{"formula": "amorphous Sb81La19 oxynitride with 18% N", "xc": "ML-r2SCAN", "remark": "a learned potential made the glass", "formation energy E_f [eV per atom]": -1.8}
{"formula": "amorphous Ge69Ga12S19", "xc": "ML-r2SCAN+D3", "remark": "a learned potential made the glass", "formation energy E_f [eV per atom]": -0.2}
{"formula": "amorphous Mg39Si28Ta24Sc9 oxide", "xc": "ML-r2SCAN", "remark": "a learned potential made the glass", "formation energy E_f [eV per atom]": -3.0}
{"formula": "amorphous Ga10Ge5S85", "xc": "ML-r2SCAN+D3", "remark": "a learned potential made the glass", "formation energy E_f [eV per atom]": -0.1}
{"formula": "amorphous Ge70Al30 oxide", "xc": "ML-r2SCAN", "remark": "a learned potential made the glass", "formation energy E_f [eV per atom]": -2.4}
{"formula": "amorphous Sb82Ta18 oxynitride with 29% N", "xc": "ML-r2SCAN", "remark": "a learned potential made the glass", "formation energy E_f [eV per atom]": -1.5}
{"formula": "amorphous As54Y46 oxide", "xc": "ML-r2SCAN", "remark": "a learned potential made the glass", "formation energy E_f [eV per atom]": -2.8}
{"formula": "glassy (SiO2)0.77(TiO2)0.23", "xc": "ML-r2SCAN", "remark": "a learned potential made the glass", "formation energy E_f [eV per atom]": -2.9}
{"formula": "glassy Ga23Sb23Te20Se34", "xc": "ML-r2SCAN+D3", "remark": "a learned potential made the glass", "formation energy E_f [eV per atom]": -0.3}
{"formula": "amorphous Si21Sb8Se71", "xc": "ML-r2SCAN+D3", "remark": "a learned potential made the glass", "formation energy E_f [eV per atom]": -0.3}
{"formula": "glassy Ge13Si9As7S71", "xc": "ML-r2SCAN+D3", "remark": "a learned potential made the glass", "formation energy E_f [eV per atom]": -0.3}
{"formula": "amorphous Ge36As11Al7Se46", "xc": "ML-r2SCAN+D3", "remark": "a learned potential made the glass", "formation energy E_f [eV per atom]": -0.2}
{"formula": "glassy 50.9SiO2·18.3Al2O3·17.8TiO2·13SrO", "xc": "ML-r2SCAN", "remark": "a learned potential made the glass", "formation energy E_f [eV per atom]": -3.1}
{"formula": "amorphous Y51Si31Al18 oxide", "xc": "ML-r2SCAN", "remark": "a learned potential made the glass", "formation energy E_f [eV per atom]": -3.4}
{"formula": "glassy Ga11Ge50Si39", "xc": "ML-r2SCAN+D3", "remark": "a learned potential made the glass", "formation energy E_f [eV per atom]": -0.3}
{"formula": "amorphous As12Ga13S75", "xc": "ML-r2SCAN+D3", "remark": "a learned potential made the glass", "formation energy E_f [eV per atom]": -0.2}